Estimates, from a fitted model

ML-estimated coefficient of thermal expansion [10⁻⁶/K]
B₃Ca₄S₁₀Y 11
CePdIn5 17
Y₄Ge₃O₁₂ 4.9
Cs₂ScI₂Cl₃ 30
SrZrSnHg 14
Ni₉BiP₇O₂₈ 9
Li2SeGeO6 16
SrGeSeO6 (P312) 9
K₀.₉₅Na₀.₀₅AlSiO₄ 12
Y₅AgGe₂S₁₂ 10
SrCaP4O12 13
C₂Nb₂O 7.0
LiCaAsO₄ 12
BaLiSe₀.₀₈₂O₀.₀₁₈F₂.₈ 29
TiFeAg₆Sn₅ 19
Pb₀.₈₇Cd₀.₁₃Te 21
Sr2TiZrN4 10
Fe2N0.3948P0.2632C0.262 15
Sr3CrSb2As6 14